Surrogate-model predictions

| Crystal | Symmetry | Case | Theory | Binding energy (attraction positive) for La_Hf(-1) + Ni_Hf(0) → La_Hf–Ni_Hf(-1) [eV] |
|---|---|---|---|---|
| monoclinic HfO2 | P21/c | La on the Hf sublattice next to substitutional Ni on the Hf site | surrogate HSE06 | 0.78 |